# Approximate values from a learned model for known or invented materials

| Crystal | Space group | Theory | Shear elastic modulus [GPa] |
|---|---|---|---|
| TiTa₆Nb₂ | P3̄m1 | ML-DFT (r2SCAN) | 51 |